# Estimates from a network trained on simulations (not simulated directly)

Calculations on a Mn-for-Ag substitution (Mn_Ag) in AlGaAg₂O₄ (P3̄m1) with ML-HSE06 (remark: further charges may be stable) yield a (+/0) CTL above the VBM of 1.6 eV.